Crystal & Functional & Remark & Result \\
\hline
melt-quenched amorphous Al19.7Ta12.8Si2.1O65.5 & ML-r2SCAN & a learned potential made the glass & predicted gap with tail states 3.84 eV \\
amorphous Si52Ti41Ta7 oxide & ML-r2SCAN & a learned potential made the glass & predicted gap with tail states 3.28 eV \\
amorphous Si60Y40 oxynitride with 23% N & ML-HSE06 & a learned potential made the glass & predicted gap with tail states 4.64 eV \\
melt-quenched amorphous Y24.6Al9.8Si4.7O60.9 & ML-r2SCAN & a learned potential made the glass & predicted gap with tail states 4.27 eV \\
melt-quenched amorphous germanium-antimony-tellurium-selenium (32 at.% Ge, 14 at.% Sb, 36 at.% Te and 18 at.% Se) & ML-HSE06 & a learned potential made the glass & predicted gap without tail states 1.38 eV \\
amorphous Si70Sr21Al9 oxide & ML-r2SCAN & a learned potential made the glass & predicted gap with tail states 4.41 eV \\
melt-quenched amorphous Si29.2Mg4.4Ti3.3O50.5N12.6 & ML-r2SCAN & a learned potential made the glass & predicted gap with tail states 2.32 eV \\
melt-quenched amorphous aluminum-germanium-arsenic-tellurium-selenium (10 at.% Al, 18 at.% Ge, 12 at.% As, 49 at.% Te and 11 at.% Se) & ML-r2SCAN+D3 & a learned potential made the glass & predicted gap without tail states 1.14 eV \\
amorphous Si87La13 oxynitride with 9% N & ML-HSE06 & a learned potential made the glass & predicted gap with tail states 4.99 eV \\
melt-quenched amorphous germanium-arsenic-selenium (9 at.% Ge, 59 at.% As and 32 at.% Se) & ML-r2SCAN+D3 & a learned potential made the glass & predicted gap without tail states 1.45 eV \\
amorphous Si61La34Sc5 oxynitride with 22% N & ML-r2SCAN & a learned potential made the glass & predicted gap with tail states 3.47 eV \\
melt-quenched amorphous silicon-tellurium-sulfur (40 at.% Si, 9 at.% Te and 51 at.% S) & ML-HSE06 & a learned potential made the glass & predicted gap without tail states 2.99 eV \\
melt-quenched amorphous Si21.4La9.2Sr6.3O63 & ML-HSE06 & a learned potential made the glass & predicted gap with tail states 5.67 eV \\
amorphous Si71Al29 oxynitride with 16% N & ML-r2SCAN & a learned potential made the glass & predicted gap with tail states 4.01 eV \\
amorphous Si79Sr21 oxide & ML-r2SCAN & a learned potential made the glass & predicted gap with tail states 4.34 eV \\
melt-quenched amorphous Si25.2Al9.8O65 & ML-r2SCAN & a learned potential made the glass & predicted gap with tail states 4.85 eV \\
melt-quenched amorphous gallium-germanium-silicon-sulfur (6 at.% Ga, 24 at.% Ge, 12 at.% Si and 58 at.% S) & ML-HSE06 & a learned potential made the glass & predicted gap without tail states 2.69 eV \\
melt-quenched amorphous Si23.4La12.6O60.8N3.2 & ML-r2SCAN & a learned potential made the glass & predicted gap with tail states 4.04 eV \\
amorphous Si81Y10Mg9 oxynitride with 29% N & ML-HSE06 & a learned potential made the glass & predicted gap with tail states 4.61 eV \\
melt-quenched amorphous arsenic-antimony-tellurium-sulfur (30 at.% As, 9 at.% Sb, 53 at.% Te and 8 at.% S) & ML-HSE06 & a learned potential made the glass & predicted gap without tail states 1.37 eV \\
melt-quenched amorphous Si26.7Al4.2Sc3.8O65.3 & ML-r2SCAN & a learned potential made the glass & predicted gap with tail states 4.54 eV \\
melt-quenched amorphous Si18Ti15.3O66.7 & ML-HSE06 & a learned potential made the glass & predicted gap with tail states 4.52 eV \\
amorphous Sb53Mg41Sr6 oxynitride with 10% N & ML-r2SCAN & a learned potential made the glass & predicted gap with tail states 2.58 eV \\
melt-quenched amorphous silicon-antimony-sulfur (27 at.% Si, 21 at.% Sb and 52 at.% S) & ML-HSE06 & a learned potential made the glass & predicted gap without tail states 2.47 eV \\
amorphous Mg73Si27 oxynitride with 32% N & ML-r2SCAN & a learned potential made the glass & predicted gap with tail states 2.75 eV \\
melt-quenched amorphous Si28.5Sr6.8Al2.7O50.2N11.8 & ML-HSE06 & a learned potential made the glass & predicted gap with tail states 4.59 eV \\
melt-quenched amorphous germanium-arsenic-sulfur (13 at.% Ge, 19 at.% As and 68 at.% S) & ML-HSE06 & a learned potential made the glass & predicted gap without tail states 3.00 eV \\
melt-quenched amorphous Mg33.5Sr16.5O50 & ML-r2SCAN & a learned potential made the glass & predicted gap with tail states 3.23 eV \\
melt-quenched amorphous Al22.6Si15O59.3N3.1 & ML-HSE06 & a learned potential made the glass & predicted gap with tail states 4.96 eV \\
melt-quenched amorphous germanium-arsenic-antimony-selenium (8 at.% Ge, 5 at.% As, 35 at.% Sb and 52 at.% Se) & ML-r2SCAN+D3 & a learned potential made the glass & predicted gap without tail states 1.41 eV \\
amorphous Si68Sr32 oxide & ML-HSE06 & a learned potential made the glass & predicted gap with tail states 5.39 eV \\
melt-quenched amorphous silicon-sulfur (26 at.% Si and 74 at.% S) & ML-HSE06 & a learned potential made the glass & predicted gap without tail states 3.79 eV \\